Read every value below as a machine-learned estimate of what the stated method would give, not as a calculation or measurement. Some random noise has been added.

Within the surrogate HSE approximation, the association energy (energy cost of separating the pair) for neutral defects for Fe(i)-As(Si) in alpha-quartz silica (P3_221) takes the value about 2.6 eV.
According to surrogate HSE, the neutral-state binding energy for a pair of adjacent defects in single-layer WSe$_2$ comprising a single Cu adatom and an extra Li atom on the monolayer equals about 0.46 eV.
This section concerns an Al interstitial defect neighboring a Bi atom occupying an O lattice site in rutile GeO$_{2}$ (No. 136), whose binding energy E$_{b}$ (neutral pair from neutral constituents, energy released on pairing) in surrogate HSE is -0.01 eV.
With exchange and correlation described by surrogate HSE, the binding energy (neutral pair from neutral constituents, positive if bound) for the P-Na pair (P(O)–Na(N)) in sinoite (Si2N2O) is 1.64 eV.
Estimated binding energy (positive if they attract) (between neutral defects) for the Ta_{i}–Ta_{Si} complex in 4H-SiC (surrogate HSE): 1.3 eV.
Our surrogate HSE estimate of the pairing energy (energy cost of separating the pair) for neutral defects for a defect pair of the boron interstitial and a hafnium monovacancy (Bᵢ–V_Hf) in HfZrO₄ (Pc, an ordered alloy) is 8.78 eV.
Here the binding energy E_b for neutral pair from neutral constituents (positive means attraction) for the (Mn_Ga–H_N) defect complex in alpha-gallium nitride is given by surrogate HSE as 0.9 eV.
For the binding energy (neutral pair from neutral constituents, > 0 is attractive) for a vanadium interstitial defect neighboring an Au interstitial defect in fluorite calcium difluoride, the surrogate HSE value is 2.03 eV.
Surrogate HSE puts the binding energy (positive if they attract) (between neutral defects) for Sb on B's site next to Se on N's site in h-BN (P63/mmc) at about 2.23 eV.
Based on surrogate HSE, the binding energy (positive if they attract) (between neutral defects) for the (N_i + Ta_Ca) complex in calcium fluoride (CaF2) (#225) is estimated at 6.8 eV.
The surrogate HSE number for the E_bind (neutral defects, isolated defects minus complex) of the tantalum-zinc pair (Ta_{i}–Zn_{i}) in cubic zinc selenide is 0.9 eV.
Surrogate HSE predicts the neutral-pair binding energy (positive when the pair is more stable than its separate neutral parts) for a pair of adjacent defects in single-layer MoSe$_2$ comprising one S atom in place of a host Se atom and the Ge-on-Mo substitution to be about 0.23 eV.
[surrogate HSE] The binding energy (positive if they attract) (between neutral defects) for Ge replacing Zr next to interstitial Mn (Ge<sub>Zr</sub>–Mn<sub>i</sub>) in monoclinic ZrO<sub>2</sub> (No. 14) is 1.38 eV.
